Estimates for ideal, clean interfaces

Crystal	Theory	Remark	Ideal work of separation (W$_{sep}$) [J m-2]
cubic Si(100) with a CsCl-type TiRe(110) overlayer	ML-r2SCAN+rVV10	this method failed a lab check: work of separation	3.71
cubic Laves phase ZrW$_{2}$(111) with a hexagonal C(0001) overlayer	ML-r2SCAN+rVV10	-	1.52
orthorhombic AlInN$_{2}$(110) [wurtzite (10-10)] with a high-temperature BaSiO$_{3}$(001) overlayer	ML-r2SCAN+rVV10	-	1.64
hexagonal BN(0001) with a rhombohedral CrGeTe$_{3}$(0001) overlayer	ML-r2SCAN+rVV10	-	0.3
Im-3m Mo(110) on I4/mcm Zr2Si(101)	ML-r2SCAN+rVV10	-	4.38
P4/mbm Nb3Si2(110) on I4/m CsAgO(110)	ML-r2SCAN+rVV10	this method failed a lab check: work of separation	1.62
orthorhombic Sr$_{3}$GeO(010) with an orthorhombic CuSe$_{2}$(010) overlayer	ML-r2SCAN+rVV10	this method failed a lab check: work of separation	1.67
cubic perovskite SrMnO$_{3}$(111) with an orthorhombic PtF$_{4}$(100) overlayer	ML-r2SCAN+rVV10	-	2.36